ML estimates for possibly hypothetical materials (not calculations)

SrPtAsO6 (P312) | ML-r²SCAN | shear modulus 48 GPa
Ca2Ru2Si2C (C2/m) | ML-r²SCAN | shear modulus 56 GPa
La6Ir3Ag (P2_1/m) | ML-r²SCAN | shear modulus 14 GPa
Sc3MnNi7 (Cmcm) | ML-r²SCAN | shear modulus 61 GPa
Ho4Ta4TiIr8 (P4/mmm) | ML-r²SCAN | shear modulus 66 GPa
Cu17S8 (P2) | ML-r2SCAN+rVV10 | shear modulus 21 GPa
Cu4Ge16Se15S5 (P-4m2) | ML-r²SCAN | shear modulus 23 GPa
Y4AgO7 (C2/m) | ML-r²SCAN | shear modulus 58 GPa